{"compound": "PbYInBr6", "space_group": "P-31c", "system": "neutral Br vacancy, Br-rich", "method": "ML-r2SCAN+rVV10", "defect formation energy [eV]": 3.44}
{"compound": "Bi11GaO42Te4W4", "space_group": "P1", "system": "neutral V_O, O-rich chemical potentials", "method": "ML-r2SCAN+U", "defect formation energy [eV]": 1.40}
{"compound": "AlAs (aluminum arsenide)", "space_group": "F-43m", "system": "neutral V_Al, Al-rich chemical potentials", "method": "ML-r2SCAN+rVV10", "defect formation energy [eV]": 4.71}
{"compound": "H9Li3O16V4", "space_group": "Pmn21", "system": "neutral Vac_O, O-rich chemical potentials", "method": "ML-r2SCAN+rVV10", "defect formation energy [eV]": 1.73}
{"compound": "HfMnN8U3", "space_group": "I4mm", "system": "neutral V_N, N-rich chemical potentials", "method": "ML-r2SCAN meta-GGA", "defect formation energy [eV]": 0.23}
{"compound": "FeLi2MgO4", "space_group": "C2221", "system": "neutral V_O, O-rich chemical potentials", "method": "ML-r2SCAN+U", "defect formation energy [eV]": 2.13}
{"compound": "AuC2SV4", "space_group": "P-6m2", "system": "neutral Vac_Au, Au-rich chemical potentials", "method": "ML-r2SCAN+rVV10", "defect formation energy [eV]": 0.90}
{"compound": "Mn4TaV3", "space_group": "Pmmm", "system": "neutral Vac_Ta, Ta-rich chemical potentials", "method": "ML-r2SCAN meta-GGA", "defect formation energy [eV]": 2.62}